Machine-learning estimates, not calculations

Crystal  Symmetry  System  Theory  Remark  Result
hexagonal La2O3  P-3m1  complex of substitutional Li on the La sublattice and an O_i interstitial  surrogate HSE06  -  binding energy of the complex formed via Li_La(0) + O_i(0) → Li_La–O_i(0) 0.98 eV
zinc-blende GaAs  -  Lu at a site normally held by Ga and the Li_Ga substitutional defect on neighbouring sites  ML-HSE06  -  binding energy (positive if they attract) (Li_Ga(0) + Lu_Ga(0) → Li_Ga–Lu_Ga(0)) 0.22 eV
hafnon, HfSiO4  -  1NN complex of a single Cl atom replacing O with a single B atom replacing Si  ML-estimated HSE06  -  E_B (neutral) 7.07 eV
zinc-blende ZnSe  -  single Se atom replacing Zn as a nearest neighbour of an interstitial K atom  ML-estimated HSE06  shallow levels aren't counted  location of ε(+2/+1) above the valence band edge 0.08 eV
4H-SiC  -  vanadium at the carbon position next to silver at the carbon position  ML-estimated hybrid DFT (HSE06)  shallow levels aren't counted  trap level Et − Ev (-/2-) 2.33 eV
HfO2  Pca21  interstitially diffusing Se, q = -2, polar orthorhombic  ML-estimated HSE06  -  migration barrier 1.12 eV
sapphire (Al2O3)  -  substitutional Fe on the Al site and the Y-on-Al substitution side by side  ML-estimated HSE06  -  reaction energy gain for Fe_Al(+1) + Y_Al(0) → Fe_Al–Y_Al(+1) 0.34 eV
bixbyite Y2O3  -  complex formed by a vanadium interstitial defect and phosphorus replacing oxygen  surrogate hybrid DFT (HSE06)  shallow levels aren't counted  (+/0) donor level above the valence band 3.74 eV
sphalerite (ZnS)  -  missing zinc atom next to a Co_i interstitial  surrogate HSE06  shallow levels aren't counted  +1/0 level, VBM-referenced 0.38 eV
2H-MoS2  P63/mmc  boron in place of one molybdenum atom paired with tellurium substituting for sulfur  surrogate HSE06  -  charge-conserving binding energy for B_Mo(-2) + Te_S(0) → B_Mo–Te_S(-2) 0.65 eV
GaSb  -  -1 state of P on interstitial sites, zinc-blende  surrogate r2SCAN  -  migration barrier 0.78 eV
periclase (MgO)  -  nearest-neighbour pair of Al at a site normally held by Mg and the La-on-Mg substitution  ML-estimated HSE06  -  stabilization energy of the pair in Al_Mg(+1) + La_Mg(+1) → Al_Mg–La_Mg(+2) -0.34 eV
diamond  -  complex of the Ge_C substitutional defect and an extra Co atom between lattice sites at nearest-neighbour separation  estimated HSE06  -  charge-neutral pair binding energy 0.07 eV
YF3  Pnma  diffusing Sn interstitials, q = +4, orthorhombic  estimated HSE06  -  hopping barrier for long-range diffusion 2.16 eV
bulk 2H-WSe2  -  0 state of interstitial Ta atoms  ML-HSE06  -  diffusion barrier 1.57 eV
monoclinic ZrO2  -  complex of a vacant Zr site and a single Al atom replacing Zr at nearest-neighbour separation  ML-HSE06  shallow levels aren't counted  -3/-5 thermodynamic level (from VBM) 2.31 eV